A fitted model's guesses for materials that may not exist.

[ML-r²SCAN] CdIn2SeS3 (110) [Imm2]: surface energy = 0.46 J/m²
[ML-r²SCAN] NaTbSnO4 [Pnma], (010) surface: surface energy = 1.15 J/m²
[ML-r²SCAN] LiSrGdSe3 [C2/m], (023) surface: surface energy = 0.48 J/m²
[ML-r²SCAN] Er6BeS5 [C2/m], (20-1) surface: surface energy = 0.98 J/m²